Estimated by a model fitted to DFT

surrogate r2SCAN predicts that Te(i), q = -2 in hafnon, HfSiO4 has a rate-limiting migration barrier of 0.64 eV. estimated HSE06 gives Zn interstitial, q = 0 in ZrO2 (monoclinic) an activation energy for migration of 2.14 eV. ML-predicted r2SCAN predicts that Sn_C with a neighbouring V_C in TiC in Fm-3m (rock-salt) has a diffusion barrier of 5.6 eV. ML-estimated HSE06 gives W migration by the interstitial mechanism in BeO in P63mc (wurtzite, charge +1) a rate-limiting migration barrier of 1.58 eV. ML-estimated r2SCAN gives the Pd interstitial with charge +1 in zinc-blende AlAs a migration energy of 0.41 eV. ML-estimated r2SCAN gives Ru in interstitial configuration carrying total charge 0 in Ge in Fd-3m (diamond-cubic) an energy barrier for diffusion (excluding formation) of 0.65 eV. ML-predicted r2SCAN gives the 0 state of interstitially diffusing Ar in InGaZnO4 (ordered crystalline) an energy barrier for diffusion (excluding formation) of 0.99 eV. surrogate r2SCAN predicts that Mn migration by the interstitial mechanism in HfZrO4 in Pc (ordered ferroelectric, charge +3) has a migration energy of 2.13 eV. surrogate r2SCAN predicts that Br_int in charge state -1 in GaSb (zinc-blende) has a migration enthalpy of 1.12 eV. surrogate r2SCAN gives As on interstitial sites in the +1 charge state in diamond a migration barrier of 4.5 eV. surrogate r2SCAN predicts that Re interstitial in the +1 charge state in α-Al2O3 has an energy barrier for diffusion (excluding formation) of 3.32 eV. ML-predicted HSE06 predicts that Zn migration by the interstitial mechanism in ZrSiO4 in I41/amd (zircon-type, charge +2) has a migration barrier of 0.1 eV. ML-estimated r2SCAN predicts that W on C moving with a neighbouring V_C in the +3 charge state in SiC in P63mc (4H) has an energy barrier for diffusion (excluding formation) of 5.4 eV. ML-r2SCAN gives Si-site Fe with an adjacent Si vacancy in NiSi2 in Fm-3m (fluorite-type) a diffusion barrier of 1.77 eV. estimated r2SCAN predicts that Ta atom at an interstitial site with charge +2 in LaAlO3 in R-3c (rhombohedral) has a migration barrier of 1.79 eV. ML-estimated HSE06 gives Au atom at an interstitial site in the -1 charge state in rhombohedral LiTaO3 a hopping barrier for long-range diffusion of 1.15 eV. ML-estimated r2SCAN predicts that the Na_Ni-V_Ni pair in fcc Ni has a kinetic barrier to long-range diffusion of 1.51 eV. ML-r2SCAN gives C on the P site paired with a P vacancy, q = -2 in InP (zinc-blende) a migration barrier of 2.16 eV. ML-estimated r2SCAN gives the interstitial Pt atom in the 0 charge state in zinc-blende ZnSe a rate-limiting migration barrier of 0.67 eV. ML-r2SCAN gives As migration by the interstitial mechanism in ZnO in P63mc (wurtzite, charge -1) an energy barrier for diffusion (excluding formation) of 0.98 eV. surrogate HSE06 predicts that Al interstitial [-1] in zinc-blende ZnS has a migration energy of 1.02 eV. estimated r2SCAN gives interstitial Sb in charge state +1 in GeO2 (α-quartz) a hopping barrier for long-range diffusion of 0.82 eV. ML-estimated HSE06 gives interstitial H atoms in the +1 charge state in α-quartz SiO2 a migration energy of 0.5 eV. ML-estimated r2SCAN predicts that C(i) carrying total charge 0 in wurtzite AlN has a migration barrier of 1.67 eV.